Estimates, from a fitted model

For each compound: ML-estimated transverse sound speed [km/s]; ML-estimated formation enthalpy [eV/atom]; ML-estimated melting temperature [K]; ML-estimated volume modulus [gigapascals]
Ti3GaCN (No. 194), 4.89 -1.19 2300 197
YTlS2, 2.21 -1.69 1600 48.5
Fe2.7548Co0.0852O4, 3.89 -1.69 1700 203
Ba0.92Ni4Sb9.5Sn2.5 (Im-3), 2.38 -0.31 1100 78
La4Hf3O12, 3.27 -3.88 2600 163
DyCu4As2 (No. 136), 2.21 -0.46 1400 100
Ti2MoSe, 3.33 -0.65 1900 155
AsIr3, 2.52 -0.13 1800 269
Ga2H5Br3Cl4, 1.26 -0.70 240 8.6
dichromium carbide, 4.31 -0.16 1900 242
Zn0.997Mg0.003GeAs2, 2.77 -0.22 1100 70
Sb5.35Ni4Sn6.65, 2.31 -0.23 940 86
TiC0.9215N0.0485, 6.4 -0.99 3200 244
S0.5O0.5, 1.82 -0.85 290 9.1
V3GeBi, 2.54 -0.24 1500 105